interface of Ge with Ga0.75Al0.25As, strained to Si0.5Ge0.5 (001) by ML-HSE06 + spin-orbit coupling (remark: this method failed a lab check) -> valence band discontinuity ΔEv (positive if higher in Ge) 0.7 eV
interface of In0.0625Ga0.9375P0.3125Sb0.6875 with AlSb0.8125P0.1875, strained to InP (001) by ML-HSE06 + spin-orbit coupling (remark: this method failed a lab check) -> valence band discontinuity ΔEv (positive if higher in In0.0625Ga0.9375P0.3125Sb0.6875) 0.3 eV
In0.5Ga0.5As/In0.3125Al0.6875As on GaAs(001) by ML-HSE06 + spin-orbit coupling (remark: this method failed a lab check) -> valence band discontinuity ΔEv (positive if higher in In0.5Ga0.5As) 0.4 eV
interface of GaSb with Ga0.9375Al0.0625Sb, strained to In0.625Al0.375As (001) by ML-HSE06 + spin-orbit coupling (remark: this method failed a lab check) -> valence band discontinuity ΔEv (positive if higher in GaSb) 0.0 eV
interface of In0.75Ga0.25As0.8125Sb0.1875 with In0.0625Al0.4375Ga0.5Sb, strained to Zn0.0625Cd0.9375Te (110) by ML-HSE06 + spin-orbit coupling (remark: this method failed a lab check) -> valence band discontinuity ΔEv (positive if higher in In0.75Ga0.25As0.8125Sb0.1875) -0.1 eV
interface of InSb0.0625As0.9375 with Ga0.375In0.625As, strained to GaSb (001) by ML-HSE06 + spin-orbit coupling (remark: this method failed a lab check) -> valence band discontinuity ΔEv (positive if higher in InAs0.9375Sb0.0625) -0.1 eV
interface of In0.625Al0.25Ga0.125As with In0.25Al0.625Ga0.125As, strained to GaAs (001) by ML-HSE06 + spin-orbit coupling (remark: this method failed a lab check) -> valence band discontinuity ΔEv (positive if higher in In0.625Al0.25Ga0.125As) 0.3 eV
AlAs0.3125P0.6875/Ge on GaAs(001) by ML-HSE06 + spin-orbit coupling (remark: this method failed a lab check) -> valence band discontinuity ΔEv (positive if higher in AlAs0.3125P0.6875) -1.4 eV
interface of In0.5625Al0.1875Ga0.25As0.8125P0.1875 with Mg0.8125Hg0.1875Se, strained to ZnTe (001) by ML-HSE06 + spin-orbit coupling (remark: this method failed a lab check) -> valence band discontinuity ΔEv (positive if higher in In0.5625Al0.1875Ga0.25As0.8125P0.1875) 1.2 eV
interface of In0.6875Al0.125Ga0.1875As with Sn0.03125Ge0.96875, strained to GaSb (001) by ML-HSE06 + spin-orbit coupling (remark: this method failed a lab check) -> valence band discontinuity ΔEv (positive if higher in In0.6875Al0.125Ga0.1875As) -0.7 eV
interface of Ga0.5625Al0.4375Sb with Ga0.4375Al0.5625Sb, strained to In0.8125Ga0.1875As (001) by ML-HSE06 + spin-orbit coupling (remark: this method failed a lab check) -> valence band discontinuity ΔEv (positive if higher in Al0.4375Ga0.5625Sb) 0.1 eV
interface of InP0.9375As0.0625 with Zn0.1875Cd0.8125Se0.375Te0.625, strained to GaSb (001) by ML-HSE06 + spin-orbit coupling (remark: this method failed a lab check) -> valence band discontinuity ΔEv (positive if higher in InAs0.0625P0.9375) -0.1 eV
interface of Ge0.625Si0.375 with Si, strained to Sn (001) by ML-HSE06 + spin-orbit coupling (remark: this method failed a lab check) -> valence band discontinuity ΔEv (positive if higher in Si0.375Ge0.625) 0.3 eV
In0.3125Al0.6875As/In0.9375Al0.0625P on GaAs(001) by ML-HSE06 + spin-orbit coupling (remark: this method failed a lab check) -> valence band discontinuity ΔEv (positive if higher in In0.3125Al0.6875As) 0.1 eV
interface of GaSb0.5As0.5 with In0.4375Al0.125Ga0.4375As0.5P0.5, strained to GaSb (001) by ML-HSE06 + spin-orbit coupling (remark: this method failed a lab check) -> valence band discontinuity ΔEv (positive if higher in GaAs0.5Sb0.5) 0.4 eV
In0.25Ga0.75As0.25Sb0.75/AlSb on In0.75Al0.25As(001) by ML-HSE06 + spin-orbit coupling (remark: this method failed a lab check) -> valence band discontinuity ΔEv (positive if higher in In0.25Ga0.75As0.25Sb0.75) 0.3 eV
In0.4375Ga0.5625As/Al0.5Ga0.5As0.9375P0.0625 on GaAs(001) by ML-HSE06 + spin-orbit coupling (remark: this method failed a lab check) -> valence band discontinuity ΔEv (positive if higher in In0.4375Ga0.5625As) 0.5 eV
interface of MgTe with Hg0.3125Mg0.6875S0.125Te0.875, strained to MgSe0.1875Te0.8125 (110) by ML-HSE06 + spin-orbit coupling (remark: this method failed a lab check) -> valence band discontinuity ΔEv (positive if higher in MgTe) -0.4 eV
In0.1875Ga0.8125As0.625Sb0.375/GaAs0.375Sb0.625 on InP(110) by ML-HSE06 + spin-orbit coupling (remark: this method failed a lab check) -> valence band discontinuity ΔEv (positive if higher in In0.1875Ga0.8125As0.625Sb0.375) -0.2 eV
interface of In0.375Ga0.625As0.8125Sb0.1875 with Ga0.375In0.625As, strained to InP (001) by ML-HSE06 + spin-orbit coupling (remark: this method failed a lab check) -> valence band discontinuity ΔEv (positive if higher in In0.375Ga0.625As0.8125Sb0.1875) 0.2 eV
In0.9375Ga0.0625As/Al0.0625Ga0.9375As on In0.125Al0.875As(001) by ML-HSE06 + spin-orbit coupling (remark: this method failed a lab check) -> valence band discontinuity ΔEv (positive if higher in In0.9375Ga0.0625As) 0.3 eV
interface of GaSb0.25As0.75 with AlP, strained to GaAs (001) by ML-HSE06 + spin-orbit coupling (remark: this method failed a lab check) -> valence band discontinuity ΔEv (positive if higher in GaAs0.75Sb0.25) 1.3 eV
interface of In0.625Ga0.375P0.1875Sb0.8125 with GaSb, strained to GaSb (001) by ML-HSE06 + spin-orbit coupling (remark: this method failed a lab check) -> valence band discontinuity ΔEv (positive if higher in In0.625Ga0.375P0.1875Sb0.8125) 0.0 eV
interface of In0.5Al0.125Ga0.375As with Ga0.4375In0.5625As, strained to InP (110) by ML-HSE06 + spin-orbit coupling (remark: this method failed a lab check) -> valence band discontinuity ΔEv (positive if higher in In0.5Al0.125Ga0.375As) -0.1 eV